Cu (100) on a Ca3SnO (100) substrate was studied in ML-r2SCAN+rVV10 with HSE06 band edges (remark: this method failed a lab check), where its electron barrier equals 0.77 eV.
Pm-3m Ti3AlN(100) on Fm-3m CaSe(100) was studied in ML-r2SCAN+rVV10 with HSE06 band edges (remark: this method failed a lab check), where its electron barrier equals 0.45 eV.
Within ML-r2SCAN+rVV10 with HSE06 band edges, PtCoO2 (0001) on a Cs2S (100) substrate (remark: this method failed a lab check) is found to have an electron barrier of 2.56 eV.
Cu3Al (001) on a CdTe (110) substrate was studied in ML-r2SCAN+rVV10 with HSE06 band edges (remark: this method failed a lab check), where its electron barrier equals 0.19 eV.
Ta2B (101) on a tetragonal BaTiO3 (100) substrate was studied in ML-r2SCAN+rVV10 with HSE06 band edges (remark: this method failed a lab check), where its electron barrier equals 0.22 eV.
P4/mmm FePt(001) on R-3m KNdTe2(10-11) was studied in ML-r2SCAN+rVV10 with HSE06 band edges (remark: this method failed a lab check; 4f levels left out), where its electron barrier equals 0.61 eV.
Within ML-r2SCAN+rVV10 with HSE06 band edges, Fm-3m Au(100) on Pca21 Bi2MoO6(110) (remark: this method failed a lab check) is found to have an electron barrier of 0.63 eV.
Au (111) on a GaP (110) substrate was studied in ML-r2SCAN+rVV10 with HSE06 band edges (remark: this method failed a lab check), where its electron barrier equals 1.34 eV.
P-3m1 PdTe2(0001) on C2/c LiTa3O8(110), fit 2 was studied in ML-r2SCAN+rVV10 with HSE06 band edges (remark: this method failed a lab check), where its electron barrier equals 0.73 eV.
Ti5Se4 (110) on a BaPdS2 (010) substrate was studied in ML-r2SCAN+rVV10 with HSE06 band edges (remark: this method failed a lab check), where its electron barrier equals 0.16 eV.
Pnma PtSi(100) on I-42m Cu2CdGeTe4(001) was studied in ML-r2SCAN+rVV10 with HSE06 band edges (remark: this method failed a lab check), where its electron barrier equals 0.15 eV.
Within ML-r2SCAN+rVV10 with HSE06 band edges, P63/mmc Ho(10-10) on F-43m CdSe(100) (remark: this method failed a lab check; 4f levels left out) is found to have an electron barrier of -0.04 eV.